Within ML-r²SCAN+rVV10 with HSE06 band edges, Pm-3m LaPd3(111) on Pnma SrCaSn(001) (remark: this method failed a lab check) is found to have a Φ_Bn of 0.5 eV.

a monoclinic NbSe3(001) contact to zircon-type HfSiO4(100) was studied in ML-r²SCAN+rVV10 with HSE06 band edges (remark: this method failed a lab check), where its Φ_Bn equals 3.5 eV.

a cubic ZrN(100) contact to rhombohedral Al4C3(0001) was studied in ML-r²SCAN+rVV10 with HSE06 band edges (remark: this method failed a lab check), where its Φ_Bn equals 0.3 eV.

a bcc W(110) contact to cubic GeTe(100) was studied in ML-r²SCAN+rVV10 with HSE06 band edges (remark: this method failed a lab check), where its Φ_Bn equals 0.3 eV.